compound  functional  remark  work of separation [J/m²]
Pb (001)/V$_2$C (111)  ML-r2SCAN+rVV10  this method failed a lab check  1.98
Ru (0001)/KBr (001)  ML-r2SCAN+rVV10  this method failed a lab check  0.51
Sb(0001) on KBr(001) (rock salt structure)  ML-r2SCAN+rVV10  this method failed a lab check  0.20
Rh (111)/Si-ended RuSi (111)  ML-r2SCAN+rVV10  this method failed a lab check  4.14
Mg(0001) on Pd2Si(11−21) (Fe2P structure)  ML-r2SCAN+rVV10  this method failed a lab check  2.27
Sb (0001)/Ni$_2$Si (210)  ML-r2SCAN+rVV10  this method failed a lab check  1.30
Os(0001) on SnO2(100) (rutile structure)  ML-r2SCAN+rVV10  this method failed a lab check  2.21
Sr(111) on Ta3N5(011) (pseudobrookite structure)  ML-r2SCAN+rVV10  this method failed a lab check  1.64